Approximate values: calculated results with some random noise added.

In approximate HSE06 hybrid DFT, the binding energy for neutral defects (positive means attraction) associated with a Zn-on-Ga substitution paired with Li at an interstitial site in beta-gallium oxide (#12) is 4.1 eV.
For a Zn-on-Al substitution paired with an Al vacancy in α-alumina (remark: Zn_Al–v_Al(0) can rearrange into a lower defect; Zn_Al–v_Al can rearrange into a lower defect; v_Al can rearrange into a lower defect), we find the approximate HSE06 hybrid DFT binding energy for neutral defects (positive means attraction) to be 0.47 eV.
For a Mg-on-Ga substitution paired with a Si-on-Ga substitution in zinc-blende gallium arsenide, the approximate HSE06 hybrid DFT binding energy for neutral defects (positive means attraction) is 1.96 eV.
Result for a Ga-on-Ge substitution paired with a N-on-O substitution in rutile germanium dioxide (#136), approximate HSE06 hybrid DFT level, binding energy for neutral defects (positive means attraction): 0.00 eV.
The approximate HSE06 hybrid DFT functional places the binding energy for neutral defects (positive means attraction) for a La-on-Zr substitution paired with H at an interstitial site in HZO (HfZrO4) (#7, ordered alloy phase) at about 5.04 eV.
The table lists the approximate HSE06 hybrid DFT binding energy for neutral defects (positive means attraction) for a Mg-on-Hf substitution paired with F at an interstitial site in monoclinic hafnium oxide (#14) (remark: Mg_Hf–F_i(-1) can rearrange into a lower defect; Mg_Hf–F_i can rearrange into a lower defect; the host may rearrange around F_i(0); F_i can rearrange into a lower defect) as about 0.91 eV.
Q: What is the approximate HSE06 hybrid DFT binding energy for neutral defects (positive means attraction) for a Be-on-Ga substitution paired with a Zn-on-Ga substitution in wurtzite gallium nitride (#186)? A: about 0.47 eV.
